Machine-learning estimates, not calculations

{"compound": "nickel monoaluminide (110)/platinum silicide (011)", "method": "ML-r2SCAN+rVV10", "remark": "this method has passed no lab check, and failed one on pairs that react", "ideal work of separation (W_sep) [J m-2]": 2.4}
{"compound": "zirconium(0001)/yttrium fluoride (010)", "method": "ML-r2SCAN+rVV10", "remark": "this method failed a lab check: a work of adhesion's change between two substrates", "ideal work of separation (W_sep) [J m-2]": 0.8}
{"compound": "orthorhombic PbBi2S4(001) with a monoclinic Gd3BiO3(100) overlayer", "method": "ML-r2SCAN+rVV10", "separation work [J m-2]": 1.2}
{"compound": "orthorhombic Li2PdO2(001) with a tetragonal praseodymium oxychloride (001) overlayer", "method": "ML-r2SCAN+rVV10", "separation work [J m-2]": 0.3}